Estimated by a model fitted to DFT

Calculations on a CaFe2O4-type SrIn2O4(100)/rhombohedral RbTmO2(10-14) stack with surrogate r²SCAN+rVV10 yield a work of separation of 1.33 J/m².

With surrogate r²SCAN+rVV10, we obtain for a cubic YB6(110)/orthorhombic YSi(010) stack a work of separation of 2.81 J/m².

Calculations on a tetragonal CuAl2(110)/tetragonal TaO2(100) stack with surrogate r²SCAN+rVV10 yield a work of separation of 1.66 J/m².

With surrogate r²SCAN+rVV10, we obtain for the Ta2O5(111) (B-type pentoxide structure)/Al(111) interface (remark: this method failed a lab check: a work of adhesion's change between two substrates) a work of separation of 1.03 J/m².

With surrogate r²SCAN+rVV10, we obtain for a B2 TiTc(111)/hexagonal ZnS(0001)A [4H polytype] stack (remark: this method failed a lab check: work of separation) a work of separation of 2.38 J/m².

With surrogate r²SCAN+rVV10, we obtain for the RuO2(110) (rutile structure)/Mo(110) interface (remark: this method has passed no lab check, and failed one on pairs that react) a work of separation of 4 J/m².

With surrogate r²SCAN+rVV10, we obtain for a CrB-type NiB(110)/tetragonal Ni2B(101) stack a work of separation of 4.23 J/m².

Calculations on an orthorhombic CoB(001)/4H SiC(10-10) stack with surrogate r²SCAN+rVV10 (remark: this method failed a lab check: work of separation) yield a work of separation of 3.78 J/m².

Calculations on a tetragonal BaHI(001)/orthorhombic KO(010) stack with surrogate r²SCAN+rVV10 yield a work of separation of 0.25 J/m².

Calculations on Pnnm RuP2(010) on P212121 ZnO2H2(001) with surrogate r²SCAN+rVV10 yield a work of separation of 1.29 J/m².

With surrogate r²SCAN+rVV10, we obtain for Pnma NiGe(101) on P63/mcm Hf5Ge3(10-11) a work of separation of 3.36 J/m².

With surrogate r²SCAN+rVV10, we obtain for an orthorhombic TiSi(001)/orthorhombic SrCaSi(100) stack (remark: this method failed a lab check: work of separation) a work of separation of 1.09 J/m².

Calculations on a cubic Ge(111)/tetragonal Bi2O2Se(112) stack with surrogate r²SCAN+rVV10 yield a work of separation of 0.97 J/m².

Calculations on a hexagonal ZrB2(11-20)/orthorhombic Hf3AlN(010) stack with surrogate r²SCAN+rVV10 yield a work of separation of 4.64 J/m².

Calculations on P4/mmm CuAu(110) on F-43m GaAs(111)B with surrogate r²SCAN+rVV10 (remark: this method failed a lab check: work of separation) yield a work of separation of 1.7 J/m².

With surrogate r²SCAN+rVV10, we obtain for a fcc Rh(110)/tetragonal CuAlS2(110) stack (remark: this method failed a lab check: work of separation) a work of separation of 2.35 J/m².